Machine-learning estimates, not calculations

alpha-quartz SiO2 in P3221, trigonal, pair made of a beryllium atom occupying a silicon lattice site and interstitial oxygen by ML-estimated HSE06 -> binding energy of the complex (energy released on pairing) for Be_Si^{0} + O_i^{0} ⇌ (Be_Si–O_i)^{0} 2.77 eV
monoclinic ZrO2, pair made of a niobium atom occupying a zirconium lattice site and interstitial zirconium by ML-predicted HSE06 -> binding energy of the complex (energy released on pairing) for Nb_Zr^{0} + Zr_i^{+} ⇌ (Nb_Zr–Zr_i)^{+} 1.08 eV
rutile TiO2 in P42/mnm, W on Ti's site next to Zr on Ti's site by ML-predicted HSE06 -> binding energy of the complex (energy released on pairing) for W_Ti^{+} + Zr_Ti^{0} ⇌ (W_Ti–Zr_Ti)^{+} 0.02 eV
zinc-blende SiGe, pair made of a boron atom occupying a silicon lattice site and a gallium atom occupying a germanium lattice site, ordered alloy structure by ML-estimated HSE06 -> binding energy of the complex (energy released on pairing) for neutral defects -0.5 eV
monoclinic HfO2 in P21/c, Al on Hf's site next to Se on O's site by surrogate HSE06 -> binding energy of the complex (energy released on pairing) for Fermi level at the host's own trapped hole's level 3.05 eV
rutile SnO2 in P42/mnm, Ge on Sn's site next to a vacancy of O by ML-predicted HSE06 (remark: shallow levels aren't counted) -> charge-state transition level (2+/0) under the CBM 0.38 eV
BN in F-43m, Sr on B's site next to Zr on B's site by ML-estimated HSE06 (remark: shallow levels aren't counted) -> charge-state transition level (2+/+) referenced to the VBM 0.62 eV
zinc-blende AlAs in F-43m, Ca on Al's site next to Ga on Al's site by estimated HSE06 -> binding energy of the complex (energy released on pairing) for Ca_Al^{-} + Ga_Al^{0} ⇌ (Ca_Al–Ga_Al)^{-} 0.03 eV
ZrSiO4 in I41/amd, Ge migration by the interstitial mechanism, zircon-type, charge -2 by estimated r2SCAN -> migration barrier 0.74 eV
α-Al2O3, pair made of the oxygen vacancy and an iron interstitial defect by ML-predicted HSE06 -> binding energy of the complex (energy released on pairing) for V_O^{0} + Fe_i^{+} ⇌ (V_O–Fe_i)^{+} 1.6 eV
MgO in Fm-3m, F on O's site next to P on O's site by ML-estimated HSE06 -> binding energy of the complex (energy released on pairing) for neutral defects 4.34 eV
tungstenite (WS2) in P63/mmc, hexagonal, pair made of a beryllium atom occupying a tungsten lattice site and a carbon atom occupying a sulfur lattice site by ML-estimated HSE06 (remark: shallow levels aren't counted) -> charge-state transition level (0/-) referenced to the VBM 0.64 eV
Ge in Fd-3m, Hf migration by the vacancy mechanism, diamond-cubic, on Ge's site, paired with a vacancy of Ge, charge -1 by ML-estimated HSE06 -> migration barrier 1.75 eV
2H-MoS2 in P63/mmc, hexagonal, pair made of an iron atom occupying a molybdenum lattice site and a hydrogen interstitial defect by ML-estimated HSE06 -> binding energy of the complex (energy released on pairing) for EF at the CBM 0.02 eV
hafnium zirconium oxide (HfZrO4) in Pc, monoclinic, pair made of a lanthanum atom occupying a zirconium lattice site and a rhenium atom occupying a zirconium lattice site, ordered alloy structure by ML-HSE06 (remark: shallow levels aren't counted) -> charge-state transition level (2-/3-) referenced to the VBM 4.96 eV
β-Ga2O3, pair made of a copper atom occupying a gallium lattice site and the gallium vacancy by ML-predicted HSE06 -> binding energy of the complex (energy released on pairing) for Cu_Ga^{0} + V_Ga^{0} ⇌ (Cu_Ga–V_Ga)^{0} 1.02 eV
zircon-type HfSiO4, pair made of a beryllium atom occupying a silicon lattice site and a zinc atom occupying a hafnium lattice site by ML-predicted HSE06 -> binding energy of the complex (energy released on pairing) for Be_Si^{0} + Zn_Hf^{2-} ⇌ (Be_Si–Zn_Hf)^{2-} 0.82 eV
cubic ZnS, pair made of a manganese atom occupying a zinc lattice site and the sulfur vacancy by ML-predicted HSE06 (remark: shallow levels aren't counted) -> charge-state transition level (-/2-) referenced to the VBM 3.23 eV
YF3 in Pnma, Pt migration by the interstitial mechanism, orthorhombic, charge 0 by estimated r2SCAN -> migration barrier 1.1 eV
3C-SiC in F-43m, cubic, pair made of a tellurium atom occupying a silicon lattice site and a manganese interstitial defect by estimated HSE06 (remark: shallow levels aren't counted) -> charge-state transition level (2+/+) referenced to the VBM 1.83 eV
zinc oxide (ZnO), pair made of a calcium atom occupying a zinc lattice site and a tantalum atom occupying a zinc lattice site by surrogate HSE06 -> binding energy of the complex (energy released on pairing) for Ca_Zn^{0} + Ta_Zn^{3+} ⇌ (Ca_Zn–Ta_Zn)^{3+} 0.13 eV
wurtzite BeO, V_O-mediated P_O diffusion, singly positive by ML-predicted r2SCAN -> migration barrier 3.94 eV
hexagonal GeO2, pair made of a hydrogen interstitial defect and a hydrogen interstitial defect by ML-predicted HSE06 -> binding energy of the complex (energy released on pairing) for neutral defects 3.37 eV
indium gallium zinc oxide (InGaZnO4) in P2/m, monoclinic, pair made of an arsenic atom occupying a gallium lattice site and a beryllium atom occupying an indium lattice site, ordered alloy structure by ML-predicted HSE06 -> binding energy of the complex (energy released on pairing) for As_Ga^{0} + Be_In^{-} ⇌ (As_Ga–Be_In)^{-} 0.25 eV